* CuMg2BS4 (Pmn21): ML-r2SCAN mh 2.4 m0
* non-crystalline In0.73Ga0.13Zn0.08Sn0.06O1.49: ML-r²SCAN+rVV10 (remark: a learned potential made the glass) material density 6.6 g/cm3